Estimated by a model fitted to DFT

According to estimated r2SCAN+rVV10, Pnma SrCO3(001) on Cm InGa3N4(010) [wurtzite (11-20)] has a work of interfacial separation of 1.05 J m-2.

At the estimated r2SCAN+rVV10 level, P63/mmc Ti2GaN(0001) on R-3 NiTiO3(0001) (remark: this method failed a lab check: work of separation) shows a work of interfacial separation of 3.97 J m-2.

According to estimated r2SCAN+rVV10, trigonal Ba3MgNb2O9(10-12) covered by cubic VFeSb(110) has a work of interfacial separation of 1.47 J m-2.

According to estimated r2SCAN+rVV10, tetragonal NbP(103) covered by cubic ScPd3(100) has a work of interfacial separation of 3.1 J m-2.

At the estimated r2SCAN+rVV10 level, a V(110)/Al-terminated Ta2AlC(0001) stack (remark: this method has passed no lab check, and failed one on pairs that react) shows a work of separation (WoS) of 4.03 J m-2.

According to estimated r2SCAN+rVV10, rhombohedral RbLuSe2(11-20) covered by tetragonal Bi2O2Te(101) has a work of interfacial separation of 0.77 J m-2.

According to estimated r2SCAN+rVV10, hexagonal Mo2GaC(0001) covered by W(110) [Im-3m] has a work of interfacial separation of 6.01 J m-2.

According to estimated r2SCAN+rVV10, a V(110)/Sc-terminated ScB2(11−21) stack (remark: this method has passed no lab check, and failed one on pairs that react) has a work of separation (WoS) of 3.15 J m-2.

According to estimated r2SCAN+rVV10, orthorhombic Sr2SnS4(010) covered by orthorhombic Ni2Si(001) (remark: this method failed a lab check: work of separation) has a work of interfacial separation of 1.04 J m-2.

At the estimated r2SCAN+rVV10 level, orthorhombic YCuS2(100) covered by hexagonal Be(0001) (remark: this method failed a lab check: work of separation) shows a work of interfacial separation of 0.97 J m-2.

According to estimated r2SCAN+rVV10, orthorhombic Cu2GeTe3(121) covered by tetragonal FeNi(001) has a work of interfacial separation of 1.99 J m-2.

At the estimated r2SCAN+rVV10 level, trigonal Cs2PtC2(10-10) covered by monoclinic ZrO2(111) shows a work of interfacial separation of 0.38 J m-2.